At the ML-HSE06 level, Zn<sub>3</sub>NiO<sub>4</sub> (zinc nickel oxide) in P-1, triclinic shows a predicted energy gap of 2.59 eV.
At the ML-HSE06 level, BaPbCr<sub>2</sub>O<sub>5</sub> (barium lead chromium oxide) in Pca2<sub>1</sub>, orthorhombic shows a predicted energy gap of 3.06 eV.
According to ML-HSE06, NaGe<sub>3</sub>AsP<sub>2</sub> in Pmc2<sub>1</sub>, orthorhombic has a predicted energy gap of 1.64 eV.
According to ML-HSE06, AcBr<sub>2</sub> (actinium bromide) in P6<sub>3</sub>/mmc, hexagonal has a predicted energy gap of 0.86 eV.
At the ML-HSE06 level, TaKB<sub>2</sub>O<sub>6</sub> in Pmn2<sub>1</sub>, orthorhombic shows a predicted energy gap of 5.20 eV.
According to ML-HSE06, Bi<sub>7</sub>MnV<sub>8</sub>O<sub>32</sub> (bismuth manganese vanadium oxide) in P1, triclinic has a predicted energy gap of 2.90 eV.
According to ML-HSE06, CsAgCdS<sub>2</sub> (cesium silver cadmium sulfide) in Cccm, orthorhombic has a predicted energy gap of 3.07 eV.
At the ML-HSE06 level, Cs<sub>3</sub>Ag<sub>3</sub>Bi<sub>2</sub> intermetallic in R-3m, rhombohedral shows a predicted energy gap of 1.68 eV.
According to ML-HSE06, OsSnGe (osmium tin germanide) in P3<sub>1</sub>12, trigonal has a predicted energy gap of 0.42 eV.
At the ML-HSE06 level, triclinic Cu$_3$HoMg$_2$O$_8$Pb$_2$ in P$\bar{1}$, triclinic (remark: 4f levels left out) shows a predicted energy gap of 2.29 eV.
According to ML-HSE06, RbKPtSe<sub>2</sub> (rubidium potassium platinum selenide) in Imm2, orthorhombic has a predicted energy gap of 2.02 eV.
At the ML-HSE06 level, ZnLi<sub>4</sub>Ca<sub>3</sub>As<sub>4</sub>S<sub>12</sub> in P-1, triclinic shows a predicted energy gap of 2.88 eV.
At the ML-HSE06 level, Mn<sub>3</sub>PBi<sub>3</sub> in Pm-3m, cubic shows a predicted energy gap of 0.00 eV.
According to ML-HSE06, Rh<sub>11</sub>TlO<sub>6</sub>F<sub>24</sub> in P1, triclinic has a predicted energy gap of 1.98 eV.
According to ML-HSE06, Ag<sub>7</sub>CdSb<sub>15</sub>As in P2<sub>1</sub>/c, monoclinic has a predicted energy gap of 0.00 eV.
At the ML-HSE06 level, Be<sub>5</sub>Ge<sub>2</sub>N<sub>6</sub> in C222, orthorhombic shows a predicted energy gap of 4.62 eV.
At the ML-HSE06 level, GdCuOS in P4/nmm shows a predicted energy gap of 2.75 eV.
According to ML-HSE06, BiCu2SbSe2S2 in Pmn21 has a predicted energy gap of 1.33 eV.
According to ML-HSE06, Cu<sub>2</sub>O<sub>2</sub>F in C2/c, monoclinic has a predicted energy gap of 1.19 eV.
According to ML-HSE06, Y4Mg2Sc2PdO12 in Ama2 has a predicted energy gap of 2.99 eV.
According to ML-HSE06, Sr<sub>6</sub>Ca<sub>2</sub>SbFe<sub>7</sub>O<sub>24</sub> in Cmm2, orthorhombic has a predicted energy gap of 0.00 eV.
According to ML-HSE06, YScS (yttrium scandium sulfide) in P4/nmm, tetragonal has a predicted energy gap of 0.00 eV.
At the ML-HSE06 level, Li3AlTe3 in Cmc21 shows a predicted energy gap of 3.07 eV.
According to ML-HSE06, Fe2OF4 in P21/c has a predicted energy gap of 3.99 eV.